Neural-network predictions for possibly hypothetical materials

ML-r2SCAN run on Ba₂RhPd₃Sb₄ (No. 115) finished: unscreened plasma frequency ωp from the r²SCAN functional = 3.9 eV
ML-r2SCAN+rVV10 run on GaPoBr (Pnnm) finished: formation energy = -0.6 eV atom⁻¹
ML-r2SCAN run on largely disordered thallium on a-Al₂O₃ (remark: a learned potential made the glass) finished: rigid work of separation = 0.3 J m⁻²
ML-r2SCAN run on In₄SeS₅ (011) (No. 74) finished: surface energy σ = 0.3 J m⁻²
ML-r2SCAN+rVV10 with HSE06 band edges run on hexagonal niobium disilicide (0001)/wurtzite-kesterite Ag₂ZnSiS₄(010) interface (remark: this method failed a lab check) finished: n-type Schottky barrier height = 1.3 eV
ML-r2SCAN+rVV10 run on Ta-terminated Ta₂AlC(0001) covered by thallium(0001) (remark: this method failed a lab check) finished: W_sep = 2.4 J m⁻²
ML-r2SCAN run on crystalline IrNi on a-Al₂O₃ (remark: a learned potential made the glass; this method failed a lab check) finished: gate electrode EWF = 5.1 eV
ML-r2SCAN, quasi-harmonic to first order run on Cr₃As₄ (No. 61) finished: average linear CTE at 300 K (r2SCAN) = 13 ×10⁻⁶ K⁻¹
ML-r2SCAN+rVV10 with HSE06 band edges run on orthorhombic cadmium diphosphide (010) covered by cubic lithium chloride (100) finished: VBO (LiCl relative to CdP₂) = -3.5 eV
ML-DD-RSH-CAM with spin-orbit coupling run on Ga₃ScO₆ (No. 148) finished: predicted electronic band gap = 6.6 eV
ML-G0W0 with spin-orbit coupling run on Sc₄Sb₄Te₁₀SeS (No. 38) finished: predicted electronic band gap = 0.7 eV
ML-HSE06 run on AgHgVO₄ (010) (No. 14), from the bulk band edges finished: E_vac − E_VBM = 7.3 eV
ML-r2SCAN+rVV10 with HSE06 band edges run on trigonal titanium diselenide (0001)/orthorhombic perovskite gadolinium orthogallate (110) interface (remark: this method failed a lab check; 4f levels left out) finished: n-type Schottky barrier height = 3.7 eV
ML-r2SCAN+U run on Ni₂MnF₆ (No. 162) finished: electron band mass = 6 m₀
ML-r2SCAN run on Zn₆SiMo₂O₁₄ (No. 1) finished: B0 = 68 GPa
ML-r2SCAN run on CrMn₃Co₄ (210) (No. 69) finished: surface energy σ = 2.4 J m⁻²